crystal & symmetry & theory & result \\
\hline
Ti3FeZn3Ge2 & No. 189 & ML-r2SCAN meta-GGA & minimum unscreened plasma frequency 1.29 eV \\
MnAu3 & R-3m & ML-r2SCAN meta-GGA & μ_0M 0.002 T \\
ZrClLi & No. 187 & ML-r2SCAN meta-GGA & absorptive part of the interband relative permittivity at 1.5 eV 11.2 \\
KNa2BiF6 & No. 15 & ML-r²SCAN shifted to the HSE06 gap + SOC & Abbe number V_d 37.9 \\